P6/mmm titanium diboride (10-11)/I4/mmm titanium trialuminide (001) interface by ML-r2SCAN+rVV10 -> shortest distance across 2.20 Å
I4/mcm Ir3Si(101)/P63/mmc Ru2B3(10-12) interface by ML-r2SCAN+rVV10 -> shortest distance across 1.99 Å